Properties predicted by machine learning

ML-HSE06 run on Ce3Ti12VN3O9 (space group P3) finished: estimated band gap Eg = 0.0 eV
an ML model of an optimally tuned hybrid run on LiCu7O16 (space group P42/m) finished: estimated band gap Eg = 1.5 eV
ML-HSE06 run on Ba3MoPKr3OF31 (space group Pca21) finished: estimated band gap Eg = 3.5 eV
ML-HSE06 run on Cu8Ga7TcO16 (space group P1) finished: estimated band gap Eg = 1.0 eV